Within ML-r2SCAN+rVV10, Na3Cd4In3Te9O (space group Fdd2, No. 43) is found to have a mh of 0.8 m_0.